Surrogate-model predictions

When Hf on La's site next to Mo on La's site in hexagonal La2O3 is calculated with ML-estimated HSE06, the binding energy (positive if they attract) (Hf_La(0) + Mo_La(-2) → Hf_La–Mo_La(-2)) is 0.7 eV.
When Cu at a site normally held by Si and Al occupying one Si site on neighbouring sites in α-quartz SiO2 in P3221 is calculated with ML-HSE06, the complex binding energy for total charge -2 is -0.19 eV.
When a Sc_Hf substitution next to a F_i interstitial in HfO2 in Pca21 is calculated with surrogate HSE06, the fixed-charge binding energy for Sc_Hf(0) + F_i(+1) → Sc_Hf–F_i(+1) is 0.88 eV.
When substitutional Sr on the Zr sublattice next to W on the Hf site in HfZrO4 in Pc (an ordered alloy) is calculated with ML-estimated HSE06 (remark: shallow levels aren't counted), the transition level above valence band (-3/-4) is 5.2 eV.
When the complex formed by strontium replacing zirconium and vanadium at an interstitial site in monoclinic zirconia is calculated with surrogate HSE (remark: shallow levels aren't counted), the double acceptor level (−/2−) above Ev is 4.43 eV.
We ran estimated HSE06 on a defect pair of substitutional vanadium and H at an interstitial site in diamond (C) (remark: shallow levels aren't counted) and found that its transition level above valence band (+2/+1) is 0.7 eV.
We ran surrogate r2SCAN on interstitially diffusing Bi, q = +1 in SiC in F-43m (3C) and found that its long-range migration barrier is 2.16 eV.
When Zn on Ga's site next to interstitial Cl in zinc-blende GaAs is calculated with ML-predicted HSE06, the energy lowering upon pairing, Zn_Ga(-1) + Cl_i(+1) → Zn_Ga–Cl_i(0) is 0.62 eV.
When the P-on-Se substitution in the first coordination shell of the Ni_i defect in 2H-WSe2 in P63/mmc is calculated with ML-predicted HSE06 (remark: shallow levels aren't counted), the position of the 0/-1 level above the VBM is 1.19 eV.
We ran ML-predicted r2SCAN on Ba on In moving with a neighbouring V_In carrying total charge -4 in In2O3 (bixbyite) and found that its migration barrier is 2.39 eV.
When the first-neighbour pair formed by one Ge atom in place of a host Cd atom and Ag occupying one Cd site in zinc-blende CdTe in F-43m is calculated with ML-HSE06 (remark: shallow levels aren't counted), the thermodynamic charge transition level (+1/-1) from the valence band is 1.13 eV.
We ran ML-predicted r²SCAN on vanadium migration by the interstitial mechanism in LiTaO3 in R3c (rhombohedral, charge +3) and found that its migration barrier is 2.03 eV.
We ran ML-predicted HSE06 on a nearest-neighbor pair of Zn replacing a Sn atom and S in place of one O atom in rutile SnO2 and found that its reaction energy gain for S_O(0) + Zn_Sn(-2) → S_O–Zn_Sn(-2) is 0.75 eV.
When Ag on the Ga site paired with a V_Ga vacancy in zinc-blende GaP is calculated with surrogate HSE06, the binding energy (positive if they attract) (Ag_Ga(-1) + v_Ga(0) → Ag_Ga–v_Ga(-1)) is 1 eV.
When the nearest-neighbour configuration of Zn on the Y sublattice and Si substituting for Y in bixbyite Y2O3 is calculated with ML-predicted HSE06, the association energy for Si_Y(-1) + Zn_Y(-1) → Si_Y–Zn_Y(-2) is 0.46 eV.
We ran estimated HSE06 on the H_i defect with one C atom in place of a host Zn atom as its nearest neighbour in wurtzite ZnO and found that its binding energy (Fermi level at the valence band's top) is 0.22 eV.
We ran ML-predicted HSE06 on C on Ga's site next to interstitial Ga in wurtzite GaN in P63mc and found that its energy lowering upon pairing, C_Ga(+1) + Ga_i(+1) → C_Ga–Ga_i(+2) is 3.26 eV.
We ran estimated HSE06 on a nearest-neighbor pair of a W_Mo substitution and lithium replacing a molybdenum atom in molybdenite (MoS2) in P63/mmc and found that its binding energy for all-neutral constituents is 0.05 eV.
When In on Al's site next to Mg on Al's site in theta-Al2O3 is calculated with ML-HSE06 (remark: shallow levels aren't counted), the thermodynamic charge transition level (+1/0) from the valence band is 0.18 eV.
When Cl on O's site next to Cl on O's site in cuprite (Cu2O) is calculated with ML-HSE06, the fixed-charge binding energy (q = -2) is -0.42 eV.
When substitutional phosphorus on the nitrogen sublattice next to zirconium at a boron site in BN in F-43m is calculated with ML-estimated HSE06 (remark: shallow levels aren't counted), the energy of the +1/0 transition above the valence band top is 4.34 eV.
We ran surrogate HSE06 on a complex of phosphorus on the germanium site and a zinc atom occupying a germanium site in quartz-type GeO2 and found that its defect-pair binding energy for P_Ge(+1) + Zn_Ge(0) → P_Ge–Zn_Ge(+1) is 0.71 eV.
We ran ML-HSE06 on the Li_Ti-V_Ti pair in anatase TiO2 and found that its binding energy for E_F pinned at mid-gap is 0.49 eV.
When the first-neighbour pair formed by the Si vacancy and P occupying one N site in beta-Si3N4 in P63/m is calculated with ML-HSE06, the energy lowering upon pairing, P_N(+1) + v_Si(0) → P_N–v_Si(+1) is 6.86 eV.
We ran ML-HSE06 on the Se_N-V_O pair in orthorhombic Si2N2O and found that its binding energy (positive if they attract) (Se_N(-1) + v_O(-1) → Se_N–v_O(-2)) is 0.68 eV.
We ran ML-predicted HSE06 on the Na_i-Si_i complex in silicon and found that its association energy for Na_i(+1) + Si_i(-1) → Na_i–Si_i(0) is 1.01 eV.
We ran ML-predicted HSE06 on one Hf atom in place of a host In atom immediately neighbouring the Mn_Ga substitutional defect in crystalline InGaZnO4, with Ga and Zn ordered in rows (remark: shallow levels aren't counted) and found that its +3/+2 level, VBM-referenced is 0.13 eV.
We ran estimated HSE06 on the V_O-K_i pair in periclase (MgO) (remark: shallow levels aren't counted) and found that its ε(+3/+2) referenced to the valence band edge is 2.14 eV.
When the 1NN complex of O occupying one Se site with the Se monovacancy in zinc-blende ZnSe in F-43m is calculated with ML-estimated HSE06, the energy gain upon O_Se(0) + v_Se(+2) → O_Se–v_Se(+2) is 0.22 eV.
When mobile interstitial Ni carrying total charge 0 in zinc-blende InP is calculated with ML-estimated r2SCAN, the migration barrier is 0.74 eV.
When Ca on Al's site next to Ni on Al's site in wurtzite AlN in P63mc is calculated with ML-estimated HSE06 (remark: shallow levels aren't counted), the thermodynamic charge transition level (0/-1) from the valence band is 1.27 eV.
When the Ba_Ga-Mg_Ga pair in beta-Ga2O3 in C2/m is calculated with surrogate HSE06, the binding energy (positive if they attract) (Fermi level at the conduction band's bottom) is -0.31 eV.